Estimated by a model fitted to DFT

Calculations on the TaNi2(110)/OsAl2(001) interface with ML-estimated r2SCAN+rVV10 (remark: this method failed a lab check: work of separation) yield a work of separation W_sep of 3.82 J m-2.
With ML-estimated r2SCAN+rVV10, we obtain for the indium(110)/hexagonal cobalt(10-10) interface a work of separation W_sep of 2.43 J m-2.
With ML-estimated r2SCAN+rVV10, we obtain for the TaRu(110)/Cu3Al(100) interface a work of separation W_sep of 4.1 J m-2.
With ML-estimated r2SCAN+rVV10, we obtain for the triiron aluminide (100)/hexagonal carbon(0001) interface a work of separation W_sep of 1.23 J m-2.
With ML-estimated r2SCAN+rVV10, we obtain for the Cu3Au(110)/neodymium aluminate (11-20) interface (remark: this method failed a lab check: work of separation) a work of separation W_sep of 1.33 J m-2.
With ML-estimated r2SCAN+rVV10, we obtain for calcium(111) deposited on V-terminated cubic perovskite-structured SrVO3(001) (remark: this method has passed no lab check, and failed one on pairs that react) a work of separation W_sep of 2.66 J m-2.
Calculations on the aluminum phosphide (100)/bismuth sulfide (100) interface with ML-estimated r2SCAN+rVV10 yield a work of separation W_sep of 0.65 J m-2.
Calculations on I41md NbP(101) on Pm-3m Ti3AlC(110) with ML-estimated r2SCAN+rVV10 yield a work of separation W_sep of 4.65 J m-2.
Calculations on the ε-GaSe(0001)/silver gallium sulfide (110) interface with ML-estimated r2SCAN+rVV10 yield a work of separation W_sep of 0.23 J m-2.
With ML-estimated r2SCAN+rVV10, we obtain for the beryllium(0001)/titanium aluminide (101) interface a work of separation W_sep of 3.34 J m-2.
With ML-estimated r2SCAN+rVV10, we obtain for the Sc5Ge3(10-10)/molybdenum disilicide (001) interface a work of separation W_sep of 3.32 J m-2.
With ML-estimated r2SCAN+rVV10, we obtain for the silica(100) (I-42d)/indium borate (10-14) interface a work of separation W_sep of 2.18 J m-2.
Calculations on the cubic cadmium sulfide (100)/iridium triphosphide (100) interface with ML-estimated r2SCAN+rVV10 yield a work of separation W_sep of 1.4 J m-2.
With ML-estimated r2SCAN+rVV10, we obtain for Fd-3m Ge(110) on Cmme Pb2OClF(001) a work of separation W_sep of 0.77 J m-2.
Calculations on the thorium monotelluride (110)/CaZn2P2(0001) interface with ML-estimated r2SCAN+rVV10 (remark: this method failed a lab check: work of separation) yield a work of separation W_sep of 1.08 J m-2.
With ML-estimated r2SCAN+rVV10, we obtain for the NbRu(101)/cubic tantalum nitride (100) interface a work of separation W_sep of 4.06 J m-2.
Calculations on P-4m2 AlInP2(112) [zincblende (110)] on Cc Ga2Se3(010) with ML-estimated r2SCAN+rVV10 yield a work of separation W_sep of 1.42 J m-2.
With ML-estimated r2SCAN+rVV10, we obtain for the nickel disilicide (110)/K3OI(110) interface (remark: this method failed a lab check: work of separation) a work of separation W_sep of 0.47 J m-2.
With ML-estimated r2SCAN+rVV10, we obtain for Pm-3m AuZn(100) on P4/mmm TiAlN2(110) [rock salt (100)] a work of separation W_sep of 1.47 J m-2.
With ML-estimated r2SCAN+rVV10, we obtain for Fm-3m HfB12(110) on Pm-3n Nb3Sn(110) a work of separation W_sep of 6.09 J m-2.
With ML-estimated r2SCAN+rVV10, we obtain for the iron carbide (110)/rhenium(10-10) interface a work of separation W_sep of 5.3 J m-2.
Calculations on the Ti3AlN(110)/chrome carbide (001) interface with ML-estimated r2SCAN+rVV10 yield a work of separation W_sep of 4.99 J m-2.
With ML-estimated r2SCAN+rVV10, we obtain for the palladium(111)/β-W(100) interface a work of separation W_sep of 5.42 J m-2.
Calculations on the terbium arsenide (100)/molybdenum monocarbide (11-20) interface with ML-estimated r2SCAN+rVV10 yield a work of separation W_sep of 2.28 J m-2.